amorphous As73Al27 oxide | ML-r²SCAN (remark: a learned potential made the glass) | ΔE_form: -2.2 eV atom⁻¹
amorphous titanium silicon tantalum oxynitride (Ti0.65Si0.28Ta0.07O1.48N0.37) | ML-r²SCAN (remark: a learned potential made the glass) | ΔE_form: -2.5 eV atom⁻¹
amorphous Ge–Sb–Se–S (19 at.% Ge, 27 at.% Sb, 37 at.% Se and 17 at.% S) | ML-r2SCAN+D3 (remark: a learned potential made the glass) | ΔE_form: -0.2 eV atom⁻¹
amorphous Ge0.6Al0.4Ox | ML-r²SCAN (remark: a learned potential made the glass) | ΔE_form: -2.5 eV atom⁻¹
amorphous Ge46Si15Se39 | ML-r2SCAN+D3 (remark: a learned potential made the glass) | ΔE_form: -0.1 eV atom⁻¹
amorphous GeScYOx (Ge:Sc:Y = 76:16:8) | ML-r²SCAN (remark: a learned potential made the glass) | ΔE_form: -2.4 eV atom⁻¹
amorphous Y58Ga36Ti6 oxide | ML-r²SCAN (remark: a learned potential made the glass) | ΔE_form: -3.1 eV atom⁻¹
amorphous Sb–Se (33 at.% Sb and 67 at.% Se) | ML-r2SCAN+D3 (remark: a learned potential made the glass) | ΔE_form: -0.1 eV atom⁻¹
amorphous GaScAlOx (Ga:Sc:Al = 69:19:12) | ML-r²SCAN (remark: a learned potential made the glass) | ΔE_form: -2.6 eV atom⁻¹
amorphous Ga45Ti30Mg25 oxide | ML-r²SCAN (remark: a learned potential made the glass) | ΔE_form: -2.7 eV atom⁻¹
amorphous As–Se–S (41 at.% As, 13 at.% Se and 46 at.% S) | ML-r2SCAN+D3 (remark: a learned potential made the glass) | ΔE_form: 0.0 eV atom⁻¹
amorphous Ge–As–Se (19 at.% Ge, 13 at.% As and 68 at.% Se) | ML-r2SCAN+D3 (remark: a learned potential made the glass) | ΔE_form: -0.1 eV atom⁻¹
amorphous Si0.69Sc0.31Ox | ML-r²SCAN (remark: a learned potential made the glass) | ΔE_form: -3.1 eV atom⁻¹
amorphous silicon lanthanum oxynitride (Si0.87La0.13O1.336N0.399) | ML-r²SCAN (remark: a learned potential made the glass) | ΔE_form: -2.5 eV atom⁻¹
amorphous Si54Sr39La7 oxide | ML-r²SCAN (remark: a learned potential made the glass) | ΔE_form: -3.2 eV atom⁻¹
amorphous Si0.46Ta0.32Sr0.22Ox | ML-r²SCAN (remark: a learned potential made the glass) | ΔE_form: -3.0 eV atom⁻¹
amorphous Ge–As–S (25 at.% Ge, 19 at.% As and 56 at.% S) | ML-r2SCAN+D3 (remark: a learned potential made the glass) | ΔE_form: -0.2 eV atom⁻¹
amorphous silicon aluminum oxynitride (Si0.82Al0.18O1.389N0.347) | ML-r²SCAN (remark: a learned potential made the glass) | ΔE_form: -2.5 eV atom⁻¹
amorphous silicon magnesium titanium oxynitride (Si0.8Mg0.15Ti0.05O1.662N0.125) | ML-r²SCAN (remark: a learned potential made the glass) | ΔE_form: -2.8 eV atom⁻¹
amorphous Si92Mg8 oxynitride with 6% N | ML-r²SCAN (remark: a learned potential made the glass) | ΔE_form: -2.8 eV atom⁻¹
amorphous magnesium silicon lanthanum oxynitride (Mg0.49Si0.43La0.08O0.963N0.338) | ML-r²SCAN (remark: a learned potential made the glass) | ΔE_form: -2.5 eV atom⁻¹
amorphous magnesium silicon oxynitride (Mg0.64Si0.36O0.797N0.375) | ML-r²SCAN (remark: a learned potential made the glass) | ΔE_form: -2.3 eV atom⁻¹
amorphous La51Si30Ta19 oxynitride with 39% N | ML-r²SCAN (remark: a learned potential made the glass) | ΔE_form: -2.6 eV atom⁻¹
amorphous Si–As–Se (21 at.% Si, 28 at.% As and 51 at.% Se) | ML-r2SCAN+D3 (remark: a learned potential made the glass) | ΔE_form: -0.2 eV atom⁻¹
amorphous Ga–As–Te (21 at.% Ga, 32 at.% As and 47 at.% Te) | ML-r2SCAN+D3 (remark: a learned potential made the glass) | ΔE_form: -0.1 eV atom⁻¹
amorphous silicon strontium oxynitride (Si0.66Sr0.34O1.166N0.329) | ML-r²SCAN (remark: a learned potential made the glass) | ΔE_form: -2.6 eV atom⁻¹
amorphous silicon strontium oxynitride (Si0.92Sr0.08O1.257N0.442) | ML-r²SCAN (remark: a learned potential made the glass) | ΔE_form: -2.4 eV atom⁻¹
amorphous Ca0.49Mg0.34Si0.17Ox | ML-r²SCAN (remark: a learned potential made the glass) | ΔE_form: -3.0 eV atom⁻¹
amorphous aluminum silicon oxynitride (Al0.69Si0.31O1.309N0.231) | ML-r²SCAN (remark: a learned potential made the glass) | ΔE_form: -2.7 eV atom⁻¹
amorphous SiAlTiOx (Si:Al:Ti = 77:19:4) | ML-r²SCAN (remark: a learned potential made the glass) | ΔE_form: -2.9 eV atom⁻¹
amorphous Sb–Se–S (10 at.% Sb, 23 at.% Se and 67 at.% S) | ML-r2SCAN+D3 (remark: a learned potential made the glass) | ΔE_form: 0.0 eV atom⁻¹
amorphous silicon tantalum strontium oxynitride (Si0.53Ta0.38Sr0.09O1.772N0.219) | ML-r²SCAN (remark: a learned potential made the glass) | ΔE_form: -2.7 eV atom⁻¹